- Bi2Ru2O7(111) (Fd-3m) grown on BaAg2(011) (Imma), lattice match 4: ML-r2SCAN+rVV10 (remark: this method failed a lab check) ideal work of separation (W_sep) 1.94 J m-2
- RbCl(100) (Fm-3m) grown on Te(10-10) (P3121): ML-r2SCAN+rVV10 (remark: this method failed a lab check) ideal work of separation (W_sep) 0.20 J m-2
- Pd(111) (Fm-3m) grown on Bi2Te2Se(0001) (R-3m): ML-r2SCAN+rVV10 (remark: this method failed a lab check) ideal work of separation (W_sep) 1.59 J m-2
- LiC(101) (Immm) grown on CaF2(110) (Fm-3m): ML-r2SCAN+rVV10 (remark: this method failed a lab check) ideal work of separation (W_sep) 0.74 J m-2
- AgInSe2(110) (I-42d) grown on MoO2(10-1) (P21/c), lattice match 2: ML-r2SCAN+rVV10 (remark: this method failed a lab check) ideal work of separation (W_sep) 0.67 J m-2
- InP(110) (F-43m) grown on LaOF(101) (P4/nmm): ML-r2SCAN+rVV10 (remark: this method failed a lab check) ideal work of separation (W_sep) 0.94 J m-2
- P63/mmc Dy(0001) on P63/mmc Zr3Al3C5(0001): ML-r2SCAN+rVV10 (remark: this method failed a lab check) ideal work of separation (W_sep) 2.72 J m-2
- CaSe(100) (Fm-3m) grown on Hf(0001) (P63/mmc): ML-r2SCAN+rVV10 (remark: this method failed a lab check) ideal work of separation (W_sep) 1.44 J m-2
- Ir(100) (Fm-3m) grown on PdP2O6(010) (Pmna): ML-r2SCAN+rVV10 (remark: this method failed a lab check) ideal work of separation (W_sep) 1.05 J m-2
- NaBr(100) (Fm-3m) grown on GaAs(100) (F-43m): ML-r2SCAN+rVV10 (remark: this method failed a lab check) ideal work of separation (W_sep) 0.39 J m-2
- RuAl2(111) (Fddd) grown on CaCd2P2(0001) (P-3m1): ML-r2SCAN+rVV10 (remark: this method failed a lab check) ideal work of separation (W_sep) 1.55 J m-2
- KCl(100) (Fm-3m) grown on Ag2SO4(001) (Fddd): ML-r2SCAN+rVV10 (remark: this method failed a lab check) ideal work of separation (W_sep) 0.48 J m-2
- Fd-3m ZnFe2O4(100) on F-43m GaN(100): ML-r2SCAN+rVV10 (remark: this method failed a lab check) ideal work of separation (W_sep) 5.15 J m-2
- InF3(0001) (R-3c) grown on Ba2OTe(001) (P4/nmm): ML-r2SCAN+rVV10 (remark: this method failed a lab check) ideal work of separation (W_sep) 0.83 J m-2
- Ni3Sn4(001) (C2/m) grown on BaNb4O6(001) (P4/mmm): ML-r2SCAN+rVV10 (remark: this method failed a lab check) ideal work of separation (W_sep) 1.17 J m-2
- Ir2P(111) (Fm-3m) grown on PbI2(0001) (P63mc) [4H polytype]: ML-r2SCAN+rVV10 (remark: this method failed a lab check) ideal work of separation (W_sep) 0.52 J m-2
- LaScO3(001) (Pnma) grown on SrF2(110) (Fm-3m), lattice match 2: ML-r2SCAN+rVV10 (remark: this method failed a lab check) ideal work of separation (W_sep) 1.02 J m-2
- Cmce BaSiN2(010) on P-4m2 HgCdTe2(112) [zincblende (110)]: ML-r2SCAN+rVV10 (remark: this method failed a lab check) ideal work of separation (W_sep) 0.42 J m-2
- V2GaC(0001) (P63/mmc) grown on TiSi2(010) (Fddd): ML-r2SCAN+rVV10 (remark: this method failed a lab check) ideal work of separation (W_sep) 4.46 J m-2
- NdS(100) (Fm-3m) grown on BaNb2O6(010) (C2221): ML-r2SCAN+rVV10 (remark: this method failed a lab check) ideal work of separation (W_sep) 1.25 J m-2
- Fm-3m SrS(100) on P4/nmm BaHCl(001), fit 3: ML-r2SCAN+rVV10 (remark: this method failed a lab check) ideal work of separation (W_sep) 0.45 J m-2
- P-6m2 LiPd(0001) on P-3m1 La2O2S(0001): ML-r2SCAN+rVV10 (remark: this method failed a lab check) ideal work of separation (W_sep) 1.16 J m-2
- InGaN2(010) (Pmc21) [wurtzite (10-10)] grown on InAsS4(011) (Cmcm), lattice match 2: ML-r2SCAN+rVV10 (remark: this method failed a lab check) ideal work of separation (W_sep) 0.95 J m-2
- Fm-3m Al(100) on P42/mnm GeO2(110): ML-r2SCAN+rVV10 (remark: this method failed a lab check) ideal work of separation (W_sep) 1.68 J m-2
- PdSb2(100) (Pa-3) grown on Po(100) (Pm-3m): ML-r2SCAN+rVV10 (remark: this method failed a lab check) ideal work of separation (W_sep) 0.80 J m-2
- Ni(100) (Fm-3m) grown on CaMoO4(001) (I41/a): ML-r2SCAN+rVV10 (remark: this method failed a lab check) ideal work of separation (W_sep) 1.34 J m-2
- Im-3m Li(110) on I4/mmm Ba4As2O(001), fit 2: ML-r2SCAN+rVV10 (remark: this method failed a lab check) ideal work of separation (W_sep) 0.59 J m-2
- P-4m2 InGaSb2(100) [zincblende (110)] on Im-3m Na(110): ML-r2SCAN+rVV10 (remark: this method failed a lab check) ideal work of separation (W_sep) 0.91 J m-2
- P21/m HfTe3(001) on P63mc GaN(11-20): ML-r2SCAN+rVV10 (remark: this method failed a lab check) ideal work of separation (W_sep) 0.45 J m-2
- InGaP2(100) (P-4m2) [zincblende (110)] grown on GdGaO3(001) (Pnma), lattice match 2: ML-r2SCAN+rVV10 (remark: this method failed a lab check) ideal work of separation (W_sep) 1.39 J m-2
- Ge2As2Te5(0001) (P-3m1) grown on GeSb2Te4(0001) (R-3m): ML-r2SCAN+rVV10 (remark: this method failed a lab check) ideal work of separation (W_sep) 0.34 J m-2
- I4/mmm Ca4P2O(001) on P-6m2 InSe(0001): ML-r2SCAN+rVV10 (remark: this method failed a lab check) ideal work of separation (W_sep) 0.40 J m-2